Machine-learning estimates.

Task: estimate the ML-r²SCAN with HSE06's shift result for a-BAlBaON (19.5 at.% B, 18.5 at.% Al, 13.3 at.% Ba, 5.4 at.% O and 43.3 at.% N) (remark: a learned potential made the glass; this method failed a lab check).
Answer: predicted Tauc gap 3.55 eV